Predictions of a model fitted to DFT for materials that may not exist (not first-principles results):

## PrTh4N5(1 1 0) surface (space group No. 87)
ML-r2SCAN meta-GGA results
surface energy: 1.38 J/m2